Values estimated by a neural network for known or invented materials:

* AlSb(001)/Mo2B interface: ML-r2SCAN with HSE06 band edges (remark: this method failed a lab check) electron barrier height 1.0 eV
* amorphous Hf79Co21 oxide: ML-r2SCAN (remark: a learned potential made the glass) ε(0) 19
* Tl2MoO4 (C2/m), interstitial O, in the growth that favours it most: ML-r2SCAN with HSE06 band edges (remark: further charges may be stable) defect formation enthalpy with the Fermi energy at midgap 1.3 eV
* junction between β-(AlxIn1−x)2O3 (x = 0.75) and β-Al0.25In0.25Ga1.5O3, (001) orientation, at the in-plane lattice constant of β-AlGaO3: an ML model of a dielectric-dependent hybrid+SOC (remark: this method failed a lab check) barrier height for holes going from β-Al1.5In0.5O3 to β-Al0.25In0.25Ga1.5O3 -0.2 eV
* LiTl6CdBrCl8 (P1): ML-r2SCAN+rVV10 effective mass of holes 1.2 m0
* BaF2(111) covered by AgMg(110): ML-r2SCAN+rVV10 (remark: this method failed a lab check) ideal work of separation (W_sep) 0.6 J/m^2
* CaNb2S2 (10-14) surface (R-3m): ML-r2SCAN+rVV10 work function Φ 3.1 eV
* ZnS (P63mc), F_S defect: ML-r2SCAN with HSE06 band edges (remark: further charges may be stable) ε(0/-) − E_v 2.7 eV
* Sr3As2O6 (P-1): ML-HSE06 predicted energy gap 4.8 eV
* MgZnGe2P4 (211) surface (I-4): ML-r2SCAN surface energy σ 0.9 J/m^2
* Y9Zn3Ni4Ge12 (Amm2): ML-r2SCAN formation enthalpy -0.8 eV atom⁻¹
* Cu5Au5Zn2 (C2/m): ML-r2SCAN B_0 148 GPa
* MoRhCu3 (Cm): ML-r2SCAN plasma energy 3.7 eV
* Si(001)/LaPb3 interface, with S segregated at the interface: ML-r2SCAN with HSE06 band edges (remark: this method failed a lab check) electron barrier height 0.3 eV
* a-S54Sn24Te22: ML-r2SCAN with HSE06's shift (remark: a learned potential made the glass; this method failed a lab check) predicted Tauc gap 0.9 eV
* 4H-SiC–AlO1.29As0.14 interface: ML-r2SCAN with hybrid band edges (remark: a learned potential made the glass; this method failed a lab check) barrier height for electrons going from 4H-SiC to Al1O1.29As0.14 0.8 eV